Machine-learning estimates, not calculations

When the Ag_Hf-Al_Hf pair in monoclinic HfO2 (P21/c) is calculated with ML-estimated HSE06, the complex binding energy for total charge 0 is 1.35 eV.
We ran ML-estimated HSE06 on Mg substituting for Ge in the first coordination shell of Al at a site normally held by Ge in rutile GeO2 (P42/mnm) and found that its binding energy of the neutral pair is 0.83 eV.